Estimates from a network trained on simulations for materials that may not exist (not calculations)

## Fe3IrCu4 [R-3m]
ML-r2SCAN results
abs((N_↑ − N_↓)/(N_↑ + N_↓)) at E_F: 30 %

## Ru2OsSn2Cu7Co4 [P4/mmm, No. 123]
ML-r2SCAN results
abs((N_↑ − N_↓)/(N_↑ + N_↓)) at E_F: 1 %